The numbers that follow are not calculations or measurements: all are machine-learned estimates of what the specified method would give. Some random noise has been added.

The ML-estimated HSE06 functional places the complex binding energy (sum of the two neutral formation energies minus that of the neutral pair) for a defect pair in monolayer WSe2 with C at a site normally held by Se next to an adsorbed Hf atom at 2.25 eV.
If you need the neutral binding energy (referenced to the two isolated neutral defects, positive if pairing is favoured) for the nearest-neighbour pair of an extra Ru atom between lattice sites and Sb on the Ca sublattice in CaF2 (Fm-3m), ML-estimated HSE06 gives 1.7 eV.
For a system consisting of Pt at an interstitial site and an interstitial N atom in adjacent positions in the zircon, ZrSiO4 lattice, the ML-estimated HSE06 pair binding strength (energy by which the neutral pair lies below its separate neutral constituents) is about 4.97 eV.
The neutral-pair binding energy obtained with ML-estimated HSE06 for Al at an interstitial site taken up by a single W vacancy in bulk 2H-WSe2 is 4.0 eV.
This section concerns an extra Cu atom between lattice sites adjacent to substitutional F on the O site in Si2N2O (Cmc21) (remark: all defects neutral), whose binding energy in ML-estimated HSE06 is 0.54 eV.
With ML-estimated HSE06, the binding energy for the nearest-neighbour configuration of the N-on-O substitution and an extra O atom between lattice sites in BeO (P63mc) (remark: all defects neutral) is 2.5 eV.
